Within ML-r2SCAN, BCu2Sn2 in I4/mmm is found to have a smallest principal Drude plasma energy ħω_p of 5.2 eV. Within ML-r2SCAN, VCr5Mn6 in Cmmm is found to have a smallest principal Drude plasma energy ħω_p of 4.5 eV. Within ML-r2SCAN, Al8VFeCo in P4mm is found to have a smallest principal Drude plasma energy ħω_p of 1.6 eV. Within ML-r2SCAN, Hf3IrPt2Al3 in P-62m is found to have a smallest principal Drude plasma energy ħω_p of 2.2 eV. Ba4Ca3Ag in P4/mmm was studied in ML-r2SCAN, where its smallest principal Drude plasma energy ħω_p equals 1.9 eV. Cu3SbAsO in P21/m was studied in ML-r2SCAN, where its smallest principal Drude plasma energy ħω_p equals 2.1 eV. Au3In2Sn2 in C2/m was studied in ML-r2SCAN, where its smallest principal Drude plasma energy ħω_p equals 5.5 eV. Within ML-r2SCAN, K3Hf3Zn2In6 in I4mm is found to have a smallest principal Drude plasma energy ħω_p of 0.8 eV.